triclinic Ca2(OH)2IBr (space group P-1) by ML-r2SCAN -> atomisation energy per atom 4.26 eV/atom
rhombohedral Ge3ThIn4 (space group R-3m) by ML-r2SCAN -> atomisation energy per atom 3.62 eV/atom
tetragonal Rh4Ti4Re (space group I4/mmm) by ML-r2SCAN -> atomisation energy per atom 6.07 eV/atom
tetragonal Pd4Cu4Zn (space group I4/mmm) by ML-r2SCAN -> atomisation energy per atom 3.92 eV/atom
tetragonal SrYCuN2 (space group P4mm) by ML-r2SCAN -> atomisation energy per atom 4.83 eV/atom
rhombohedral Mg4CuAu2Ga (space group R-3m) by ML-r2SCAN -> atomisation energy per atom 2.91 eV/atom
HfNbNi2 (space group P-1) by ML-r2SCAN -> atomisation energy per atom 5.85 eV/atom
trigonal Ba24Zr5IrO36 (space group P-3) by ML-r2SCAN -> atomisation energy per atom 5.85 eV/atom
orthorhombic Sc3Cd2GaF16 (space group Pnma) by ML-r2SCAN -> atomisation energy per atom 4.95 eV/atom
rhombohedral Cd5P2Te2 (space group R-3m) by ML-r2SCAN+rVV10 -> atomisation energy per atom 2.26 eV/atom
InGaS4 (space group R3m) by ML-r2SCAN+rVV10 -> atomisation energy per atom 3.44 eV/atom
rhombohedral NaTa4S8 (space group R3m) by ML-r2SCAN -> atomisation energy per atom 5.63 eV/atom
tetragonal ScSrAg (space group P4/nmm) by ML-r2SCAN -> atomisation energy per atom 2.98 eV/atom
BaTiV2O8 (space group Pbcm) by ML-r2SCAN -> atomisation energy per atom 6.24 eV/atom
Al4Ga2IrO10 (space group P21/c) by ML-r2SCAN -> atomisation energy per atom 5.88 eV/atom
RaNb2In4Ni3S15 (space group C2) by ML-r2SCAN -> atomisation energy per atom 4.18 eV/atom